rhombohedral silver bismuth aluminum sulfide AgBiAl$_{4}$S$_{8}$ [R3m] was studied in ML-r2SCAN, where its electron effective mass in the ab plane equals 0.39 m_0.